compound & space group & functional & shear modulus [GPa] \\
\hline
Mg(AsF6)2 & P-1 & ML-r²SCAN+rVV10 & 20.2 \\
Pm & P6/mmm & ML-DFT (r2SCAN) & 19.2 \\
LuSn26Ni27 & Pm-3m & ML-DFT (PBEsol) & 25.0 \\
Mn5GeSi4 & R-3m & ML-DFT (r2SCAN) & 95 \\
Sr5Mg2Sn3N2 & Cmmm & ML-DFT (r2SCAN) & 34.7 \\
MgGa5O8 & P4332 & ML-DFT (r2SCAN) & 77 \\
Mg3Cd2O5 & P2/m & ML-DFT (r2SCAN) & 81 \\
SmNiGe & Pnma & ML-r²SCAN+rVV10 & 54 \\
La2PtPdSi2 & P-6m2 & ML-DFT (r2SCAN) & 31.8 \\
CrGeTaN4 & C2221 & ML-DFT (r2SCAN) & 150 \\
PdCu6Au & P-6m2 & ML-DFT (r2SCAN) & 51 \\
Ba3Nb2O8 & Cmce & ML-r²SCAN+rVV10 & 23.9 \\
Cu4Au4Al3 & I4/mmm & ML-DFT (PBEsol) & 33.7 \\
Zr2Ti2Si3Sb5 & P4/mmm & ML-DFT (r2SCAN) & 76 \\
Li3Sm3Te2O12 & Ia-3d & ML-DFT (r2SCAN) & 73 \\
Y2H2C2SN2 & C2/c & ML-DFT (r2SCAN) & 32.4 \\